## CaPd2Zn9(100) surface (I4_1/amd)
ML-DFT-r2SCAN results
E_vac − E_F: 3.89 eV

## RhSbP (P21/c), As on P's site, in the growth that favours it most
ML-r2SCAN with HSE06 band edges results
remark: further charges may be stable
ΔH_f (E_F = E_VBM + E_g/2): 0.10 eV